## Pt₃Pb/Ge(001) contact
ML-r2SCAN with HSE06 band edges results
remark: this method failed a lab check
ΦBn: 0.7 eV

## Y₃Si₅/GaN(101̄0) contact
ML-r2SCAN with HSE06 band edges results
remark: this method failed a lab check
ΦBn: 0.7 eV

## Ag₃Sb/AlGaSb₂(110) contact
ML-r2SCAN with HSE06 band edges results
remark: this method failed a lab check
ΦBn: 0.6 eV

## EuSi₂/diamond(001) contact
ML-r2SCAN with HSE06 band edges results
remark: this method failed a lab check
ΦBn: 4.3 eV